Estimated by a model fitted to DFT

Calculations on SrPd<sub>2</sub>(110) (Fd-3m) deposited on TaN(10-11) (P-62m) with ML-estimated r2SCAN+rVV10 yield a work of separation of 2.5 J m⁻². Calculations on P-4m2 AlInP2(001) [zincblende (100)] on Fm-3m PbS(100) with ML-estimated r2SCAN+rVV10 yield a work of separation of 0.6 J m⁻². With ML-estimated r2SCAN+rVV10, we obtain for La(100) (Fm-3m) deposited on TiAlN<sub>2</sub>(001) (P4/mmm) [rock salt (100)] a work of separation of 1.8 J m⁻². With ML-estimated r2SCAN+rVV10, we obtain for Sr(111) bonded to VC(110) (rock salt structure) (remark: this method has passed no lab check, and failed one on pairs that react) a work of separation of 2.6 J m⁻². With ML-estimated r2SCAN+rVV10, we obtain for Pnma CaH2(001) on Fddd Ag2SO4(001) a work of separation of 1.4 J m⁻². With ML-estimated r2SCAN+rVV10, we obtain for PtIn<sub>2</sub>(110) (Fm-3m) deposited on SnSe(100) (Pnma) (remark: this method failed a lab check: work of separation) a work of separation of 0.8 J m⁻². Calculations on Pt<sub>3</sub>Sn(111) bonded to Mo-terminated Mo<sub>3</sub>Si(001) (A15 structure) with ML-estimated r2SCAN+rVV10 (remark: this method has passed no lab check, and failed one on pairs that react) yield a work of separation of 3.6 J m⁻². With ML-estimated r2SCAN+rVV10, we obtain for P-421c Pd4S(100) on I-42d ZnGeP2(100) (remark: this method failed a lab check: work of separation) a work of separation of 3 J m⁻². With ML-estimated r2SCAN+rVV10, we obtain for Pnnm Zr2Se(100) on Fdd2 Y3Ge5(010) a work of separation of 1.6 J m⁻². Calculations on V(110) bonded to N-terminated Ti<sub>3</sub>AlN(111) (antiperovskite structure) with ML-estimated r2SCAN+rVV10 (remark: this method has passed no lab check, and failed one on pairs that react) yield a work of separation of 5.1 J m⁻². Calculations on ZnSe(111)B (F-43m) deposited on GaAs(111)B (F-43m) with ML-estimated r2SCAN+rVV10 yield a work of separation of 1.1 J m⁻². With ML-estimated r2SCAN+rVV10, we obtain for BeAl<sub>2</sub>O<sub>4</sub>(100) (Pnma) deposited on Pb<sub>2</sub>O<sub>3</sub>(10-1) (P2<sub>1</sub>/c) a work of separation of 1.8 J m⁻². Calculations on TaNi<sub>3</sub>(010) (Pmmn) deposited on KYS<sub>2</sub>(10-14) (R-3m) with ML-estimated r2SCAN+rVV10 (remark: this method failed a lab check: work of separation) yield a work of separation of 1.9 J m⁻². Calculations on Pt<sub>3</sub>Te<sub>4</sub>(0001) (R-3m) deposited on MgCN<sub>2</sub>(01-12) (R-3m) with ML-estimated r2SCAN+rVV10 (remark: this method failed a lab check: work of separation) yield a work of separation of 0.3 J m⁻². With ML-estimated r2SCAN+rVV10, we obtain for TaO<sub>2</sub>(110) (P4<sub>2</sub>/mnm) deposited on Ca(100) (Fm-3m) a work of separation of 2.1 J m⁻². With ML-estimated r2SCAN+rVV10, we obtain for ZrO<sub>2</sub>(110) (Fm-3m) deposited on B<sub>6</sub>O(01-12) (R-3m) a work of separation of 2.7 J m⁻². Calculations on GeS(100) (Pnma) deposited on Cs<sub>2</sub>SnCl<sub>6</sub>(111) (Fm-3m) with ML-estimated r2SCAN+rVV10 yield a work of separation of 0.3 J m⁻². Calculations on TaGe<sub>2</sub>(0001) (P6<sub>2</sub>22) deposited on Sn(101) (I4<sub>1</sub>/amd) with ML-estimated r2SCAN+rVV10 yield a work of separation of 1.8 J m⁻². Calculations on ZrSi(111) (Cmcm) deposited on ThN(100) (Fm-3m) with ML-estimated r2SCAN+rVV10 yield a work of separation of 1.7 J m⁻². Calculations on Ni<sub>3</sub>Ge(100) (Pm-3m) deposited on YPt<sub>2</sub>(110) (Fd-3m) with ML-estimated r2SCAN+rVV10 yield a work of separation of 3.7 J m⁻². Calculations on TiRe(100) (Pm-3m) deposited on Cu<sub>3</sub>NbSe<sub>4</sub>(100) (P-43m) with ML-estimated r2SCAN+rVV10 (remark: this method failed a lab check: work of separation) yield a work of separation of 2 J m⁻². Calculations on InTe(100) (Fm-3m) deposited on HoTl(110) (Pm-3m) with ML-estimated r2SCAN+rVV10 yield a work of separation of 1.3 J m⁻². Calculations on I4/mmm Ba2SnO4(001) on Ibam SiSe2(010) with ML-estimated r2SCAN+rVV10 yield a work of separation of 0.2 J m⁻². Calculations on Cu(001) bonded to Nb<sub>2</sub>C(01−12) (anti-CdI2 structure) with ML-estimated r2SCAN+rVV10 (remark: this method has passed no lab check, and failed one on pairs that react) yield a work of separation of 3.2 J m⁻². Calculations on Fm-3m Rh(111) on Im-3m Na(110) with ML-estimated r2SCAN+rVV10 yield a work of separation of 1.6 J m⁻². With ML-estimated r2SCAN+rVV10, we obtain for Nb<sub>4</sub>N<sub>5</sub>(001) (I4/m) deposited on HfN(100) (Fm-3m) a work of separation of 3.5 J m⁻². Calculations on Cs<sub>2</sub>S(100) (Pnma) deposited on GaP(100) (F-43m) with ML-estimated r2SCAN+rVV10 yield a work of separation of 0.8 J m⁻². With ML-estimated r2SCAN+rVV10, we obtain for Zr(0001) bonded to Ga<sub>2</sub>O<sub>3</sub>(0001) (corundum structure) (remark: this method failed a lab check: a work of adhesion's change between two substrates) a work of separation of 2.6 J m⁻². With ML-estimated r2SCAN+rVV10, we obtain for Pm-3m MgAg(110) on I-42d ZnSnSb2(110) (remark: this method failed a lab check: work of separation) a work of separation of 1.2 J m⁻². Calculations on La(111) bonded to NbC(110) (rock salt structure) with ML-estimated r2SCAN+rVV10 (remark: this method has passed no lab check, and failed one on pairs that react) yield a work of separation of 3.8 J m⁻². With ML-estimated r2SCAN+rVV10, we obtain for BaO<sub>2</sub>(001) (I4/mmm) deposited on Bi<sub>2</sub>O<sub>2</sub>Se(101) (I4/mmm) a work of separation of 0.4 J m⁻². Calculations on Cu(100) (Fm-3m) deposited on Bi<sub>4</sub>Si<sub>3</sub>O<sub>12</sub>(110) (I-43d) with ML-estimated r2SCAN+rVV10 (remark: this method failed a lab check: work of separation) yield a work of separation of 0.9 J m⁻².